Crystal & Space group & Case & Method & Remark & Result \\
\hline
amorphous Y44Zr28Si28 oxide & - & - & ML-r²SCAN & a learned potential made the glass & static relative permittivity εr 15 \\
NaZn3InS5 & Cm & (010) surface & ML-r²SCAN & - & IP 5.8 eV \\
Ag₃Cs₃Se₈Ta₂ & #160 & temperature: 300 & ML-r²SCAN & - & isotropic average of the lattice thermal conductivity tensor at 300 K without isotopic disorder (phonon Boltzmann equation, r2SCAN meta-GGA) 0.30 W/(m·K) \\
LaGa₂ (10-12) (P6/mmm) on a lead selenide (111) (Fm-3m) substrate & - & - & ML-r2SCAN+rVV10 with HSE06 band edges & this method failed a lab check & Ec − EF at the interface -0.5 eV \\
amorphous Ca55Zn25Ni20 oxide & - & - & ML-r2SCAN with HSE06's shift & a learned potential made the glass; this method failed a lab check & predicted Eg (Tauc) 3.6 eV \\
La₂Rh₃ & #164 & - & ML-PBEsol & - & bulk resistivity at room temperature 68 micro-ohm cm \\
Ta & #229 & dilute Ru dopant & ML-r²SCAN & - & solution energy relative to the elemental solute -1.3 eV \\
non-crystalline GeTeS (atomic ratio Ge:Te:S = 17:38:45) & - & - & ML-r2SCAN+rVV10 & a learned potential made the glass & formation energy -0.1 eV/atom \\
non-crystalline GaSiAsS (atomic ratio Ga:Si:As:S = 9:22:12:57) & - & - & ML-HSE06 & a learned potential made the glass & predicted bandgap energy with band tails omitted 2.9 eV \\
Rh₂Sn/4H-SiC (000-1) & - & - & ML-r2SCAN with HSE06 band edges & this method failed a lab check & Ec − EF at the interface 1.1 eV \\
Sr2In2O5 & C2/m & N on O's site & ML-r2SCAN with HSE06 band edges & further charges may be stable & (0/-1) thermodynamic transition level above the valence band edge 1.6 eV \\
AgO₃Ta & #167 & tantalum-site titanium & ML-HSE06 & further charges may be stable & (0/-1) thermodynamic transition level above the valence band edge 0.4 eV \\
Ni₂PdSc₄Zn & #166 & - & ML-r²SCAN & - & Drude plasma energy ħΩ_p 4.8 eV \\
Fe2Al5 & P63/mmc & (10-10) surface & ML-r²SCAN & - & surface formation energy 1.7 J m⁻² \\
non-crystalline BiGeTe (atomic ratio Bi:Ge:Te = 16:20:64) & - & - & ML-r²SCAN & a learned potential made the glass & static relative permittivity εr 33 \\
ordered MgSe₀.₈₇₅S₀.₁₂₅ & #216 & - & ML-r²SCAN & - & modulus of rigidity (G) 18 GPa \\
Cd0.25Mg0.75S/GaAs0.8125P0.1875 on GaAs(001) & - & - & ML-HSE06+SOC & this method failed a lab check & conduction band lineup (GaAs₀.₈₁₂₅P₀.₁₈₇₅ measured from Cd₀.₂₅Mg₀.₇₅S) -0.1 eV \\
AlMn₂P & #194 & - & ML-r2SCAN, quasi-harmonic to first order & - & average linear CTE at 300 K (r2SCAN) 13 10⁻⁶/K \\
Br₃InSn & #148 & - & ML-r2SCAN+rVV10 & without LO-TO splitting & top zone-centre optical mode 179 cm-1 \\
C₄H₇OWICl & #2 & - & ML-HSE06 & - & predicted Eg 2.9 eV \\
(20-23)-oriented ordered Ba₀.₅Sr₀.₅Au₂ surface & #191 & - & ML-r²SCAN & - & E_vac − EF 3.0 eV \\
non-crystalline Si₂₉.₃Al₆.₁Hf₅.₃O₂₁.₄N₃₈ & - & - & ML-r2SCAN+rVV10 & a learned potential made the glass & mass density (ρ) 3.9 g/cm3 \\
CaIn₂NbTi₂ & #123 & - & ML-r²SCAN & - & modulus of rigidity (G) 39 GPa \\
1L-WSe₂ contacted by tantalum diselenide & - & - & ML-r2SCAN+rVV10 & - & unrelaxed interfacial cleavage energy 0.3 J m⁻² \\
ordered Cs₂Mg₀.₅Cd₀.₅Sn & #2 & - & ML-HSE06 & - & predicted Eg 0.6 eV \\
(221)-oriented Mg₂OSn surface & #65 & - & ML-r²SCAN & - & surface formation energy 0.6 J m⁻² \\
PSb₃Zr₅ & #193 & - & ML-r²SCAN & - & E_f -1.0 eV/atom \\
ordered CdTe₀.₅Se₀.₂₅S₀.₂₅ & #160 & - & ML-r²SCAN & - & optical dielectric constant calculated with r2SCAN 6.9 \\
1L-phosphorene contacted by Td-MoTe₂ & - & - & ML-r2SCAN+rVV10 with HSE06 band edges & this method failed a lab check & Ec − EF at the interface 0.9 eV \\
non-crystalline Ge₂₁.₆Zn₁₇.₆O₆₀.₈ & - & - & ML-r2SCAN+rVV10 & a learned potential made the glass & formation energy -1.7 eV/atom \\
monolayer phosphorene on Tl(10-10) & - & - & ML-r2SCAN+rVV10 & - & unrelaxed interfacial cleavage energy 0.5 J m⁻² \\
DyNi₂O₅ & #55 & - & ML-r2SCAN+rVV10 & 4f levels left out & predicted Eg 0.4 eV \\